# Predictions of a model fitted to DFT for known or invented materials (not first-principles results)

Formula, Space group, System, Theory, Remark, Result
HfTaSi2Ru2, P42/nmc, -, ML-r²SCAN+D4, -, bulk modulus 225 GPa
rhombohedral GdInO2, No. 166, -, ML-r2SCAN, -, bulk modulus 91 GPa
CaNi2Ga2, P4/mmm, -, ML-r2SCAN, -, shear modulus 37.4 GPa
monoclinic CaSiN2, No. 14, -, ML-r2SCAN, -, estimated band gap 3.76 eV
(10-10)-oriented hexagonal LiRaSb surface, No. 194, -, ML-RPBE, -, adsorption energy of H by RPBE 0.48 eV
cubic Zr3N4, No. 220, Cr_Zr, ML-r²SCAN with HSE06 band edges, further charges may be stable, transition level above valence band (+1/0) 0.28 eV
Be(0001) on orthorhombic perovskite-type LaScO3(001), -, -, ML-r²SCAN+rVV10 with HSE06 band edges, -, electron barrier 2.02 eV
rhombohedral Ba3Ti4Au4, No. 167, -, ML-r2SCAN, -, plasma frequency 1.60 eV
β-Al0.75Ga1.25O3–β-Al1.25In0.5Ga0.25O3 heterointerface on a (−201) β-Ga2O3 substrate, -, -, an ML model of a dielectric-dependent hybrid with spin–orbit coupling, this method failed a lab check, hole barrier from the first layer into the second -0.22 eV
body-centered cubic Nb, -, zirconium dissolved at low concentration, ML-r2SCAN, -, heat of solution from its element 0.41 eV
orthorhombic Sr2Si26BiRh7, No. 65, -, ML-PBEsol, -, phonon-limited resistivity at 300 K 72 μΩ cm
rhombohedral Zr3N2, No. 167, "neutral V_N, N-rich", ML-r2SCAN, -, formation energy 3.87 eV
Cu3NbTe3S, R3m, -, ML-r²SCAN and r²SCAN+rVV10, -, electronic permittivity 8.5
tetragonal LuSbO4, No. 141, -, ML-r2SCAN, -, bulk modulus 152 GPa
CaF2(111)/LaFeO3(110), -, -, ML-r²SCAN+rVV10 with HSE06 band edges, -, valence offset (film less substrate) -3.58 eV
triclinic Na4Ta3NbTe8, No. 2, -, ML-r²SCAN and r²SCAN+rVV10, -, electronic permittivity 12.7